Task: estimate the ML-r²SCAN+U result for monoclinic Ca2PTiO6 (P2_1/c, #14).
Answer: estimated gap slope with log volume 1.0 eV

Q: What does ML-r²SCAN+U give for BaNi2Ta2O8 (I41/acd)?
A: The estimated gap slope with log volume is 1.3 eV.